formula & space group & functional & resistivity at 300 K [μΩ cm] \\
\hline
cubic Tb4In4Ga8N & Im-3m, No. 229 & ML-r2SCAN & 38.6 \\
tetragonal Cr5Ir3 & P4/mmm, No. 123 & ML-PBEsol & 27.7 \\
hexagonal PrSnIn & P-62m, No. 189 & ML-r2SCAN & 57 \\
Ca4Ga2SiCl4 & P-62m & ML-r2SCAN & 69 \\